ML-r²SCAN with HSE06 band edges gives $\mathrm{Ge_{As}}$ in rhodium diarsenide (P2$_1$/c) (in the growth that favours it most) (remark: further charges may be stable) a formation energy with Fermi level in mid gap of 0.29 eV. ML-r²SCAN+rVV10 with HSE06 band edges gives $\mathrm{S_{Ga}}$ in CuCdGaS$_3$ (Cm) (in the growth that favours it most) (remark: further charges may be stable) a formation energy with Fermi level in mid gap of 2.05 eV. ML-r²SCAN with HSE06 band edges predicts that $\mathrm{Se_{i}}$ in CdInAlSe$_4$ (I$\bar{4}$) (in the growth that favours it most) (remark: further charges may be stable) has a formation energy with Fermi level in mid gap of 1.54 eV. an ML model of the study of a defect (r²SCAN+rVV10, against HSE06's band edges) gives $\mathrm{H_{i}}$ in Rb$_6$AgI$_5$ (P$\bar{3}$m1) (remark: further charges may be stable) a defect's formation energy in mid-gap, under the growth that favours it of 1.69 eV.